compound; symmetry; theory; electron effective mass [m_e]
Cr2Ge3O12; C2/m, monoclinic; ML-r²SCAN+rVV10; 4.4
Ag2Be2Mn3Ca2Cl16; I-4, tetragonal; ML-r²SCAN+U+rVV10; 1.29